Approximate values: calculated results with some random noise added.

Approximate HSE | the Ge/Si0.25Ge0.75(001) heterojunction with an interfacial Ge or Si atom replaced by C (at a coverage of 1.59 × 10¹⁴ atoms cm⁻²) (remark: the alloy is an ordered stand-in) | E(solute at interface) − E(solute in bulk Si0.25Ge0.75) | about 0.06 eV
Turning to substitutional P on the As site at the Al0.5Ga0.5As/GaAs(001) interface (at a coverage of 1.56 × 10¹⁴ atoms cm⁻²), the approximate r²SCAN E(solute at interface) − E(solute in bulk Al0.5Ga0.5As) amounts to 0.01 eV.
Method: approximate HSE; property: interface segregation energy E_seg with respect to bulk Ge; structure: Li as an interstitial at the interface of Ge on Si(111) (1.95×10¹⁴ per cm²); value: -0.11 eV.
This section concerns interstitial F at the In0.5Al0.5P/In0.5Ga0.5P(001) interface (at a coverage of 1.55 × 10¹⁴ atoms cm⁻²), whose E(solute at interface) − E(solute in bulk In0.5Al0.5P) in approximate HSE is -0.1 eV.
We report the approximate HSE E(solute at interface) − E(solute in bulk In0.5Al0.5P) for substitutional Se on the P site at the In0.5Al0.5P/In0.5Ga0.5P(001) interface (at a coverage of 1.55 × 10¹⁴ atoms cm⁻²) as about 0.0 eV.
The table lists the approximate HSE E(solute at interface) − E(solute in bulk In0.5Ga0.5P) for substitutional Ge on the Al, Ga or In site at the In0.5Al0.5P/In0.5Ga0.5P(001) heterointerface (at a coverage of 1.55 × 10¹⁴ atoms cm⁻²) as about 0.0 eV.
For Ge_Ga or Ge_In at the In0.5Ga0.5P/GaAs(001) interface (at a coverage of 1.56 × 10¹⁴ atoms cm⁻²), the approximate r²SCAN E(solute at interface) − E(solute in bulk GaAs) is -0.06 eV.
For Bi incorporated on Ge or Si sites at the boundary between the Si0.5Ge0.5 layer and the underlying Si(001) (at a coverage of 0.84 × 10¹⁴ atoms cm⁻²) (remark: the alloy is an ordered stand-in), the approximate r²SCAN interface segregation energy E_seg with respect to bulk Si is about 0.0 eV.
The value we adopt for the approximate HSE E(solute at interface) − E(solute in bulk GaSb) of substitutional Ge on the Ga site at the InAs/GaSb(001) interface (at a coverage of 1.33 × 10¹⁴ atoms cm⁻²) is about -0.10 eV.
Based on approximate r²SCAN, the E(solute at interface) − E(solute in bulk AlN) for substitutional Te on the N site at the AlN/GaN(0001) interface (at a coverage of 2.85 × 10¹⁴ atoms cm⁻²) is estimated at about -1.4 eV.
Evaluating the interface segregation energy E_seg with respect to bulk Si for substitutional B on Ge or Si sites at the Ge/Si(110) interface (at a coverage of 1.59 × 10¹⁴ atoms cm⁻²) with approximate HSE gives -0.42 eV.
